Surrogate-model predictions for known or invented materials:

When Ti3Ta3Ge4 (Im-3) is calculated with ML-DFT-r2SCAN, the Re εr at 633 nm wavelength is 3.2. When CaPt2SnP (P4/nmm) is calculated with ML-DFT-r2SCAN, the volume-normalised absorption cross-section of a small spherical particle in water over 700–1350 nm is 7.27 μm²/μm³. When Au₅SbZn₆ (P6₃mc) is calculated with ML-DFT-r2SCAN, the lowest plasma frequency ωp is 4.52 eV. We ran ML-DFT-r2SCAN on KLiSe (P4/nmm) and found that its r2SCAN Eg w/o SOC is 3.26 eV.